Predictions of a model fitted to DFT:

crystal & method & remark & estimated Tauc band gap [eV] \\
\hline
amorphous Si53K43Li4 oxide & ML-r2SCAN with HSE06's shift & a learned potential made the glass; this method failed a lab check & 5.6 \\
non-crystalline Zr$_{0.6}$Zn$_{0.32}$P$_{0.08}$O$_{1.72}$ & ML-r2SCAN with HSE06's shift & a learned potential made the glass; this method failed a lab check & 5.1 \\
non-crystalline Ge$_{0.25}$Se$_{0.2}$S$_{0.55}$ & ML-r2SCAN with HSE06's shift & a learned potential made the glass; this method failed a lab check & 2.2 \\
amorphous Si4Te70Ge26 & ML-r2SCAN with HSE06's shift & a learned potential made the glass; this method failed a lab check & 0.6 \\
amorphous Si63P21K9N7 oxide & ML-r2SCAN with HSE06's shift & a learned potential made the glass; this method failed a lab check & 6.9 \\
non-crystalline In$_{0.84}$Ta$_{0.09}$Zn$_{0.07}$O$_{1.555}$ & ML-r2SCAN with HSE06's shift & a learned potential made the glass; this method failed a lab check & 2.5 \\
non-crystalline Zr$_{0.72}$Bi$_{0.21}$Hf$_{0.07}$O$_{1.895}$ & ML-r2SCAN with HSE06's shift & a learned potential made the glass; this method failed a lab check & 4.2 \\
non-crystalline Al$_{0.41}$P$_{0.39}$Si$_{0.2}$O$_{1.99}$ & ML-r2SCAN with HSE06's shift & a learned potential made the glass; this method failed a lab check & 7.1 \\
amorphous Si84Y16 oxynitride with 85% N & ML-r2SCAN with HSE06's shift & a learned potential made the glass; this method failed a lab check & 4.3 \\
non-crystalline Ge$_{0.24}$As$_{0.21}$S$_{0.55}$ & ML-r2SCAN with HSE06's shift & a learned potential made the glass; this method failed a lab check & 1.9 \\
amorphous Hf51Nb35Si14 oxide & ML-r2SCAN with HSE06's shift & a learned potential made the glass; this method failed a lab check & 4.4 \\
amorphous Sr31Ta32Hf19Nb18 oxide & ML-r2SCAN with HSE06's shift & a learned potential made the glass; this method failed a lab check & 4.7 \\
non-crystalline Hf$_{0.6}$Sc$_{0.4}$O$_{1.8}$ & ML-r2SCAN with HSE06's shift & a learned potential made the glass; this method failed a lab check & 5.4 \\
non-crystalline Ca$_{0.41}$Al$_{0.32}$Si$_{0.27}$O$_{1.43}$ & ML-r2SCAN with HSE06's shift & a learned potential made the glass; this method failed a lab check & 5.9 \\
a-Nb2O5-TiO2-WO3-SiO2 (26.2 mol% TiO2, 10.8 mol% WO3 and 9.2 mol% SiO2, balance Nb2O5) & ML-r2SCAN with HSE06's shift & a learned potential made the glass; this method failed a lab check & 4.1 \\
non-crystalline Y$_{0.63}$Ta$_{0.21}$Al$_{0.16}$O$_{1.71}$ & ML-r2SCAN with HSE06's shift & a learned potential made the glass; this method failed a lab check & 5.2 \\
amorphous Zr46Ti34Co17Ge3 oxide & ML-r2SCAN with HSE06's shift & a learned potential made the glass; this method failed a lab check & 4.2 \\
non-crystalline Ga$_{0.17}$Ge$_{0.18}$S$_{0.65}$ & ML-r2SCAN with HSE06's shift & a learned potential made the glass; this method failed a lab check & 2.4 \\
non-crystalline Ge$_{0.08}$Te$_{0.54}$Se$_{0.38}$ & ML-r2SCAN with HSE06's shift & a learned potential made the glass; this method failed a lab check & 0.8 \\
non-crystalline ScBaBO$_{x}$N$_{y}$ (Sc:Ba:B = 48:28:24, O:N = 85:15) & ML-r2SCAN with HSE06's shift & a learned potential made the glass; this method failed a lab check & 4.1 \\
amorphous Hf52Si26Nb22 oxide & ML-r2SCAN with HSE06's shift & a learned potential made the glass; this method failed a lab check & 4.5 \\
non-crystalline Te$_{0.73}$Ti$_{0.19}$Hf$_{0.04}$Mg$_{0.04}$O$_{1.96}$ & ML-r2SCAN with HSE06's shift & a learned potential made the glass; this method failed a lab check & 3.6 \\
non-crystalline B$_{0.49}$Al$_{0.28}$Ti$_{0.23}$O$_{1.615}$ & ML-r2SCAN with HSE06's shift & a learned potential made the glass; this method failed a lab check & 4.4 \\
amorphous Ge25Si63Te12 & ML-r2SCAN with HSE06's shift & a learned potential made the glass; this method failed a lab check & 0.9 \\